La2AuZn (space group Pmm2); ML-r2SCAN; lowest plasma frequency: 3.34 eV
Y2PtGe2 (space group R-3); ML-r2SCAN; lowest plasma frequency: 1.86 eV
Sc4AuGeO (space group Cmcm); ML-r2SCAN; lowest plasma frequency: 1.47 eV
Sc6Al17V10Ga (space group P4/mmm); ML-r2SCAN; lowest plasma frequency: 1.33 eV
ZrPtSi (space group P63/mmc); ML-r2SCAN; lowest plasma frequency: 4.05 eV
Ca2Fe7 (space group P-3m1); ML-r2SCAN; lowest plasma frequency: 2.82 eV
Ru2HfGe (space group P4/mmm); ML-r2SCAN; lowest plasma frequency: 0.86 eV
Y6RuMg2 (space group Pmm2); ML-r2SCAN; lowest plasma frequency: 1.38 eV
TiCoFePt (space group Pmmm); ML-r2SCAN; lowest plasma frequency: 4.05 eV
Ca2Se3GaSn4 (space group P-4m2); ML-r2SCAN; lowest plasma frequency: 0.98 eV
BeNb2V5Mo12 (space group P6_3/mmc); ML-r2SCAN; lowest plasma frequency: 3.86 eV
B2Te4PtP3 (space group P-4m2); ML-r2SCAN; lowest plasma frequency: 0.92 eV
Sc3Se2S2 (space group C2/m); ML-r2SCAN; lowest plasma frequency: 2.63 eV
Ac8Ta2Ag2AuSe12 (space group Cm); ML-r2SCAN+rVV10; lowest plasma frequency: 0.52 eV
MgPtAs (space group Pnma); ML-r2SCAN; lowest plasma frequency: 3.42 eV
CuGeTe4 (space group P2_1/m); ML-r2SCAN+rVV10; lowest plasma frequency: 2.53 eV
La4CoMnTe (space group Cmcm); ML-r2SCAN; lowest plasma frequency: 1.58 eV
Zr2Sn6BiB (space group C2/m); ML-r2SCAN; lowest plasma frequency: 2.65 eV
NpPS (space group P2_1/m); ML-r2SCAN+rVV10; lowest plasma frequency: 0.38 eV
La8ThMg6As4 (space group P4); ML-r2SCAN; lowest plasma frequency: 1.40 eV
Sc6NbZn (space group Fmmm); ML-r2SCAN; lowest plasma frequency: 1.63 eV
Ba3Pd7Sn2 (space group R-3m); ML-r2SCAN; lowest plasma frequency: 2.51 eV
Ag2Ga6Al (space group P-6m2); ML-r2SCAN; lowest plasma frequency: 7.81 eV
HfMo5Pd6 (space group C2/m); ML-r2SCAN; lowest plasma frequency: 3.64 eV